* orthorhombic CsNdSe2 [Ibam, orthorhombic], temperature: 300 K: ML-r2SCAN+rVV10 lattice thermal diffusivity 1.60 mm²/s
* trigonal Ca2H3Br [P-3m1, trigonal]: ML-r²SCAN widest phonon gap 231 cm-1
* Pt2SnSb [P-6m2]: ML-r²SCAN reflectance (dip in reflectance) 51.0 %
* monoclinic HgGa2Te3As4 [C2, monoclinic]: ML-r2SCAN+rVV10 density 6.04 g/cm³
* BaAgS3 [P21], at 300 K: ML-r2SCAN+rVV10 lattice thermal conductivity in 100 nm grains 0.82 W/(m K)
* monoclinic KLiCrO4 [Cc, monoclinic]: ML-r²SCAN density 2.47 g/cm³
* cubic NiPtCuGa [F-43m, cubic]: ML-r²SCAN cohesive energy with spin-orbit coupling 4.46 eV/atom
* Ca12PtAl3 [P4/mmm]: ML-r²SCAN lowest plasmon 10.2 eV
* cubic MgPdPtZn [F-43m, cubic]: ML-r²SCAN interband ε2 (3 eV) 7.8
* Co2Si-structured dinickel silicide (100) with an iron(110) overlayer: ML-r2SCAN+rVV10 spacing 1.68 Å
* K3LuF6 [P21/c]: ML-r2SCAN shifted to the HSE06 gap efficiency of an ideal solar cell 0.5 μm thick by direct absorption 0.0 %
* monoclinic BaIn2PaBr8 [P2/m, monoclinic]: ML-r2SCAN+rVV10 volume 37.5 Å³ per atom